Estimated by a model fitted to DFT

With ML-hybrid DFT (HSE06), we obtain for the Mn-vacancy pair (Mn_Hf–Va_O) in baddeleyite-type HfO2 (remark: shallow levels aren't counted) a transition level above valence band (+2/+1) of 1.17 eV.
Calculations on Zr on Y's site next to interstitial C in cubic Y2O3 (space group Ia-3) with ML-estimated hybrid DFT (HSE06) yield a binding energy (positive if they attract) (Zr_Y(+1) + C_i(+4) → Zr_Y–C_i(+5)) of -0.8 eV.
With surrogate hybrid DFT (HSE06), we obtain for the Ga-Ga pair (Ga_i–Ga_i) in hexagonal GaN a binding energy (positive if they attract) (between neutral defects) of 1.37 eV.
Calculations on the As-Ga pair (As_Se–Ga_W) in 2H-WSe2 with ML-estimated hybrid DFT (HSE06) (remark: shallow levels aren't counted) yield a transition level above valence band (+1/0) of 0 eV.
With ML-hybrid DFT (HSE06), we obtain for the Mg-Cr pair (Mg_Si–Cr_i) in c-Si (remark: shallow levels aren't counted) a transition level below conduction band (+1/0) of 0.72 eV.
With ML-hybrid DFT (HSE06), we obtain for the Li-N pair (Li_Al–N_O) in θ-Al2O3 a binding energy (positive if they attract) (Li_Al(-2) + N_O(0) → Li_Al–N_O(-2)) of 0.02 eV.
With ML-estimated hybrid DFT (HSE06), we obtain for the Cl-C pair (Cl_C–C_i) in C (space group Fd-3m, cubic) a binding energy (positive if they attract) (Fermi level at the conduction band's bottom) of 5.58 eV.
Calculations on the Be-S pair (Be_Si–S_C) in 3C-SiC (space group F-43m, cubic) with ML-hybrid DFT (HSE06) (remark: shallow levels aren't counted) yield a transition level below conduction band (+1/0) of 2.08 eV.
With estimated hybrid DFT (HSE06), we obtain for the Al-Na pair (Al_Hf–Na_i) in Hf1 O4 Zr1 (space group Pc, monoclinic) (an ordered alloy) a binding energy (positive if they attract) (Al_Hf(0) + Na_i(+1) → Al_Hf–Na_i(+1)) of 0.6 eV.
Calculations on Cu on Mg's site next to Ni on Mg's site in MgO (space group Fm-3m) with estimated hybrid DFT (HSE06) yield a binding energy (positive if they attract) (Fermi level at the conduction band's bottom) of -0.22 eV.
Calculations on the Cu-Zr pair (Cu_Sn–Zr_Sn) in α-SnO with surrogate hybrid DFT (HSE06) yield a binding energy (positive if they attract) (Cu_Sn(+1) + Zr_Sn(0) → Cu_Sn–Zr_Sn(+1)) of 0.17 eV.
With ML-predicted hybrid DFT (HSE06), we obtain for interstitial S (S_i) diffusion in α-quartz SiO2 (+2 charge state) a migration barrier of 0.94 eV.
Calculations on the Ti-Cu pair (Ti_Ge–Cu_i) in α-quartz GeO2 with ML-estimated hybrid DFT (HSE06) yield a binding energy (positive if they attract) (Ti_Ge(0) + Cu_i(+2) → Ti_Ge–Cu_i(+2)) of 0.28 eV.
With ML-hybrid DFT (HSE06), we obtain for In on Sr's site next to interstitial H in tetragonal SrTiO3 (space group I4/mcm) (remark: shallow levels aren't counted) a transition level above valence band (+2/+1) of 3.36 eV.
Calculations on the Mo-H pair (Mo_Ga–H_i) in zinc-blende GaSb with ML-predicted hybrid DFT (HSE06) yield a binding energy (positive if they attract) (Mo_Ga(+1) + H_i(+1) → Mo_Ga–H_i(+2)) of 0.05 eV.
With surrogate hybrid DFT (HSE06), we obtain for P on O's site next to interstitial C in beta-Ga2O3 (space group C2/m) a binding energy (positive if they attract) (P_O(+3) + C_i(+2) → P_O–C_i(+5)) of -0.69 eV.
Calculations on the Be-N pair (Be_Si–N_O) in zircon-type HfSiO4 with surrogate hybrid DFT (HSE06) (remark: shallow levels aren't counted) yield a transition level above valence band (+5/+4) of 0.49 eV.